We used a machine-learned model to estimate what the named method would give for every value below; these are not calculations or measurements. Some random noise has been added.

Entry for the Ag (001)/Al-terminated Ti2AlN (0001) (211 MAX type) interface after the addition of S at an areal density of 2.2 nm^-2 (remark: this method has passed no lab check, and failed one on pairs that react): estimated r2SCAN+rVV10 work of separation = 1.5 J/m^2.
With the estimated r2SCAN functional, the work of separation (relaxed, with the impurity staying on whichever surface gives the lower energy) for the Ta (110)-on-HfO2 (001) (baddeleyite structure) interface carrying Cl at 13.9 atoms per nm² (remark: not checked against measurements) works out to 0.3 J/m^2.
If you need the separation energy per unit area (after relaxation, impurity kept on the side that minimizes the energy) for the Pb (001)/TaSi2 (11-21) (C40 type) interface after the addition of an amount of F equivalent to 0.60 ML (remark: not checked against measurements), estimated r2SCAN gives about 0.6 J/m^2.
Turning to Ag (001) on PtCoO2 (01-12) (delafossite type) with 3.5 atoms of C per square nanometre where the two meet (remark: this method has passed no lab check, and failed one on pairs that react), the estimated r2SCAN+rVV10 relaxed film-substrate work of separation amounts to 1.8 J/m^2.
In estimated r2SCAN, the relaxed work of separation (impurity left on the energetically preferred surface) associated with a film of Tl (0001) on ZrC (001) (rock salt type) with O at a dose of 7.4e14 cm^-2 at the interface (remark: not checked against measurements) is 0.4 J/m^2.
For the relaxed work of separation of Al3Sc (111) on YOF (0001) (rhombohedral oxyfluoride type) with O impurities at 1.0e15 cm⁻² between them (remark: not checked against measurements), estimated r2SCAN yields 0.7 J/m^2.
The entry for In (101) on NiSi (011) (MnP type) with 5.0 atoms/nm² of C where the two meet (remark: this method has passed no lab check, and failed one on pairs that react) records the estimated r2SCAN+rVV10 relaxed film-substrate work of separation as 1.7 J/m^2.
Estimated r2SCAN | a layer of In (101) on a substrate of MgF2 (110) (rutile type) with P at 5.1 atoms per nm² sandwiched between them (remark: not checked against measurements) | separation energy per unit area (after relaxation, impurity kept on the side that minimizes the energy) | 0.5 J/m^2
System: the Ni (111)/KTaO3 (110) (cubic perovskite type) interface with 11.2 atoms of S per square nanometre (remark: this method failed a lab check: a work of adhesion's change between two substrates); functional: estimated r2SCAN+rVV10; interfacial work of separation (both surfaces relaxed, impurity retained by the one that binds it more strongly): 0.47 J/m^2.
In estimated r2SCAN+rVV10, the separation energy per unit area (after relaxation, impurity kept on the side that minimizes the energy) associated with Au (111) on AlF3 (01-12) (rhombohedral trifluoride type) with Si at an areal density of 2.1 nm^-2 between them (remark: this method failed a lab check: a work of adhesion's change between two substrates) is 0.4 J/m^2.
